1. Rb3SBr (P4/nmm), (101) surface: ML-r²SCAN ionization potential 3.09 eV
2. W3Nb/a-HfSiO4 interface: ML-r²SCAN (remark: a learned potential made the glass; this method failed a lab check) effective work function 4.14 eV
3. BaY/a-Al2O3 interface: ML-r²SCAN (remark: a learned potential made the glass) unrelaxed work of separation 2.60 J/m²
4. ordered Ta3Sn0.5Ge0.5 (Pm-3, no. 200): ML-r²SCAN plasma frequency 3.83 eV
5. Fm-3m NiSi2(111) on Fm-3m Li2Se(111): ML-r²SCAN+rVV10 (remark: this method failed a lab check) work of separation 0.48 J/m²
6. In0.125Ga0.875As–AlAs heterointerface, (001) orientation, at the in-plane lattice constant of In0.0625Ga0.9375As: ML-HSE06 + spin-orbit coupling (remark: this method failed a lab check) electron barrier from the first layer into the second 0.28 eV
7. Cs6K4Mo5O20 (C2, no. 5): ML-r²SCAN+U, with HSE06's ε∞ static dielectric constant 7.7
8. amorphous P2O5/Y2O3-doped SiO2 (16.8 mol% P2O5 and 7.5 mol% Y2O3): ML-r²SCAN+rVV10 (remark: a learned potential made the glass) density 2.63 g/cm³
9. Ba3SbP (P2/c, no. 13): ML-r²SCAN+rVV10 (remark: without LO-TO splitting) highest zone-center phonon frequency 236 cm⁻¹
10. YRu4Si2 (Pmmm, no. 47): ML-r²SCAN shear modulus 82 GPa
11. Li2FeSiO4 (P21/c, no. 14): ML-r²SCAN+U (remark: without LO-TO splitting) highest zone-center phonon frequency 982 cm⁻¹
12. amorphous Ga22S23Te55: ML-r²SCAN (remark: a learned potential made the glass) static dielectric constant 23.8